# A fitted model's guesses for real and hypothetical materials (not calculations)

| Crystal | Space group | Case | Method | Remark | Result |
|---|---|---|---|---|---|
| CoPt3Te8 | C2/m | (10-1) surface | ML-DFT (r2SCAN) | - | work function φ 4.8 eV |
| PdRhMnCr | F-43m | - | ML-DFT (r2SCAN) | - | ΔE_f -0.3 eV/atom |
| ZrScF7 | P21 | - | ML-DFT (r2SCAN) | without LO-TO splitting | highest Γ-point phonon frequency 666 cm-1 |
| orthorhombic TiGe2(111)/Sc(0001) [P63/mmc] | - | - | ML-r2SCAN+rVV10 | this method failed a lab check | work of separation 3.2 J m-2 |